Surrogate-model predictions

- Im-3m Na(110) on P-6m2 NbN(10-12): ML-r²SCAN+rVV10 work per unit area to separate the interface into two free surfaces 1.7 J m-2